Surrogate-model predictions

| Formula | Space group | Case | Method | Remark | Result |
|---|---|---|---|---|---|
| InP | - | arsenic–iron defect pair (AsP–FeIn) | ML-predicted hybrid DFT (HSE06) | - | binding energy of the complex (positive = bound) for As_P⁰ + Fe_In⁰ ⇌ (As_P-Fe_In)⁰ 0.2 eV |
| Si2N2O | Cmc2_1 | phosphorus–zinc defect pair (PSi–ZnSi) | ML-hybrid DFT (HSE06) | - | binding energy of the complex (positive = bound) for p-type limit, E_F = E_v 0.33 eV |
| monoclinic HfO2 | - | cadmium–hydrogen defect pair (Cd_Hf–H_i) | ML-hybrid DFT (HSE06) | shallow levels aren't counted | E(+/0) - E_VBM 0.81 eV |
| Ir | - | vacancy-assisted diffusion of substitutional zinc on iridium sites | surrogate DFT (r2SCAN) | - | migration barrier 2.32 eV |